Machine-learning estimates, not calculations

According to ML-DFT-HSE06, vacancy-mediated silicon diffusion on the tellurium sublattice in ZnTe [F-43m] (zinc-blende, q = -2) has a migration barrier of 2.1 eV.

According to ML-DFT-HSE06, the Re_Ga–Be_i pair in zincblende GaP [F-43m] has a binding energy of the complex (> 0 is attractive) for Re_Ga[0] + Be_i[+1] ⇌ (Re_Ga-Be_i)[+1] of 0.98 eV.

At the ML-estimated DFT-r2SCAN level, diffusion of interstitial helium in CoSi2 [Fm-3m] (fluorite-type) shows a migration barrier of 0.32 eV.

At the ML-DFT-HSE06 level, the K_i–O_i pair in HfO2 [Pca21] (remark: shallow levels aren't counted) shows a (+1/-1) level relative to the valence band maximum of 2.07 eV.

At the surrogate DFT-HSE06 level, As on Si's site next to vanadium (V, which isn't a vacancy) on C's site in 4H-SiC [P63mc] shows a binding energy of the complex (> 0 is attractive) for As_Si[+1] + vanadium_C[-1] ⇌ (As_Si-vanadium_C)[0] of 1.38 eV.

At the ML-predicted DFT-HSE06 level, the Al_In–Zn_In pair in CuAu-I ordered In0.5Ga0.5As (chemically ordered alloy) shows a binding energy of the complex (> 0 is attractive) for neutral pair from neutral constituents of -0.04 eV.

According to estimated DFT-HSE06, the Ge_Ga–N_i pair in monoclinic Ga2O3 has a binding energy of the complex (> 0 is attractive) for Ge_Ga[+1] + N_i[0] ⇌ (Ge_Ga-N_i)[+1] of -0.02 eV.

According to estimated DFT-HSE06, the W_Ga–Ga_i pair in α-GaN has a binding energy of the complex (> 0 is attractive) for W_Ga[+2] + Ga_i[+3] ⇌ (W_Ga-Ga_i)[+5] of -2.12 eV.

According to estimated DFT-r2SCAN, Cl migration by the vacancy mechanism in BeO [P63mc] (wurtzite, on O's site, paired with a vacancy of O, charge +3) has a migration barrier of 3.57 eV.

At the ML-estimated DFT-r2SCAN level, vacancy-mediated iron diffusion on the zinc sublattice in ZnSe [F-43m] (zinc-blende, q = -1) shows a migration barrier of 1.36 eV.

At the ML-predicted DFT-HSE06 level, the B_Ti–Ta_Ti pair in anatase TiO2 [I41/amd] shows a binding energy of the complex (> 0 is attractive) for B_Ti[-1] + Ta_Ti[+1] ⇌ (B_Ti-Ta_Ti)[0] of 0.23 eV.

At the ML-DFT-HSE06 level, the C_O–Sr_In pair in bixbyite In2O3 (remark: shallow levels aren't counted) shows a (+5/+3) level relative to the valence band maximum of 1.97 eV.